{"compound": "melt-quenched amorphous gallium-germanium-selenium (9 at.% Ga, 38 at.% Ge and 53 at.% Se)", "method": "ML-r2SCAN+D3", "remark": "a learned potential made the glass", "per-atom formation energy [eV atom⁻¹]": -0.23}
{"compound": "LuPr7La8F48", "space_group": "P321", "method": "ML-HSEsol", "remark": "4f levels left out", "estimated VBM–CBM gap [eV]": 9.04}